Values estimated by a neural network for materials that may not exist:

We ran ML-DFT (r2SCAN) on InCrO2 in C2/m and found that its conduction-band polaron mass is 0.53 m_0.

We ran ML-DFT (r2SCAN) on hexagonal Na10Li5Ir3S12 (sodium lithium iridium sulfide) in P63/mmc and found that its hole effective mass along [001] is 6.0 m_0.